Estimates for ideal, clean interfaces

compound & theory & remark & W_sep [J m-2] \\
\hline
BeO2H2(001)/TbNiSb(100) interface & ML-predicted r2SCAN+rVV10 & - & 1.11 \\
Sr3Ti2O7(001)/KN3(001) interface & ML-predicted r2SCAN+rVV10 & - & 0.32 \\
TaS2(0001)/hexagonal CdSe(0001)B interface & ML-predicted r2SCAN+rVV10 & this method failed a lab check: work of separation & 0.41 \\
Pm-3m ScAl3(100) on I-4 ZnIn2Te4(001) & ML-predicted r2SCAN+rVV10 & this method failed a lab check: work of separation & 1.2 \\
Na(110)/LaN(100) interface & ML-predicted r2SCAN+rVV10 & this method failed a lab check: work of separation & 0.41 \\
Y3Ge5(010)/As(0001) interface & ML-predicted r2SCAN+rVV10 & - & 0.73 \\
P-3m1 TiTe2(0001) on Pnnm OsSb2(010) & ML-predicted r2SCAN+rVV10 & this method failed a lab check: work of separation & 0.38 \\
Ni3N(0001)/Ba2NF(0001) interface & ML-predicted r2SCAN+rVV10 & this method failed a lab check: work of separation & 1.09 \\